All results below come from a machine-learned surrogate that estimates what the named method would give; none is a calculation or measurement. Some random noise has been added.

In this work, the binding energy (energy cost of separating the pair) for neutral pair from neutral constituents for a complex of copper at an interstitial site and tungsten at an interstitial site in bixbyite In<sub>2</sub>O<sub>3</sub> (Ia-3) at the ML-estimated HSE06 level is 0.0 eV.
The ML-estimated r2SCAN result for the segregation energy (dopant energy at the best interface site minus that inside the semiconductor) of sulfur at an interstitial site placed at the Be-on-Ge (110) interface (remark: an idealized interface) is about -1.7 eV.
Next is bromine at a substitutional site neighboring hafnium at a substitutional site in diamond cubic Si, where ML-estimated HSE06 puts the Eb (neutral defects, positive if bound) at about 1.9 eV.
Here the relaxed separation work (lower of the values for leaving the impurity on the film or on the substrate) for Ni (111) on SrMoO4 (001) (scheelite type) with hydrogen at 9.5 atoms per nm² where the two meet (remark: not checked against measurements) is given by ML-estimated r2SCAN as about 0.1 J/m^2.
Property: segregation energy (dopant energy at the best interface site minus that inside the semiconductor); system: substitutional bismuth at the interface of Nb3Ga2 on Si (110) (remark: an idealized interface); ML-estimated r2SCAN value: about -0.9 eV.
Next is As on Zr's site next to interstitial O in HfZrO4 (Pc, an ordered alloy), where ML-estimated HSE06 puts the pairing energy for neutral defects (energy released on pairing) at about 3.4 eV.
Entry for Mo (110) deposited over 2.8 atoms of chlorine per square nanometre on Ga2O3 (100) (β-gallia structure) (remark: not checked against measurements): ML-estimated r2SCAN work of separation (relaxed separated slabs minus the joined interface, per unit area, with the impurity on its preferred side) = about 0.11 J/m^2.
We consider the In (101)-on-C-terminated W2C (110) (ζ-Fe2N type) interface carrying a sheet density of 7.5e14 phosphorus atoms per cm² (remark: this method has passed no lab check, and failed one on pairs that react), for which the ML-estimated r2SCAN+rVV10 relaxed film-substrate work of separation is about 1.6 J/m^2.
ML-estimated HSE06 predicts the binding energy of the complex for neutral pair from neutral constituents (positive if bound) for P on Zr's site next to interstitial Ru in ZrSiO4 (I41/amd) to be about 4.3 eV.
Note on a layer of Ru (0001) on a substrate of MgO (110) (rock salt type) with 2.4 chlorine atoms per square nanometre sandwiched between them (remark: this method failed a lab check: a work of adhesion's change between two substrates): separation energy per unit area (after relaxation, impurity kept on the side that minimizes the energy) with ML-estimated r2SCAN+rVV10 is 0.8 J/m^2.
For the binding energy (positive if they attract) (between neutral defects) for the F-Cl pair (F_{O}–Cl_{O}) in MgO (Fm-3m), the ML-estimated HSE06 value is -0.2 eV.
For the work of separation for a film of Pt (001) on HfO2 (-111) (baddeleyite structure) with an amount of chlorine equivalent to 0.94 ML at the interface (remark: not checked against measurements), the ML-estimated r2SCAN value is about 0.6 J/m^2.
In the case of the GaV complex in elemental silicon-I after capturing boron at an interstitial site, the sequential binding energy (energy with which the preformed neutral cluster holds one further neutral interstitial) from ML-estimated HSE06 is 6.5 eV.
The incremental binding energy (separate cluster and interstitial minus the combined complex, all neutral) that ML-estimated HSE06 assigns to the defect in diamond-cubic Ge (Fd$\bar{3}$m) made by adding a single niobium interstitial to a cluster of three As substituted next to a vacancy is about 2.3 eV.
ML-estimated HSE06 E$_b$ for neutral defects (positive if bound) for the Zn-Cd pair (Zn$_{i}$–Cd$_{Zn}$) in IGZO (InGaZnO$_4$) (P2/m, monoclinic, an ordered alloy): 0.71 eV.
For reference, the ML-estimated HSE06 pair binding energy (positive = bound) for neutral pair from neutral constituents for the Bi-Co pair (Bi(O)–Co(i)) in quartz-type germanium oxide is 3.2 eV.
ML-estimated HSE06 binding energy of the added interstitial for the complex formed when interstitial titanium joins a single As2V defect in diamond-cubic Ge (remark: all defects neutral): 2.8 eV.
What does ML-estimated r2SCAN+rVV10 give for the work of separation after relaxation of VB (101) (CrB type) coated with Sc (0001), with sulfur at a dose of 1.0e15 cm^-2 at the boundary (remark: this method has passed no lab check, and failed one on pairs that react)? 1.7 J/m^2.
